Surrogate-model predictions

baddeleyite-type hafnium dioxide, O(i)–Ba(Hf) pair by ML-predicted DFT-HSE06 => complex binding energy for neutral defects (energy released on pairing) 1.6 eV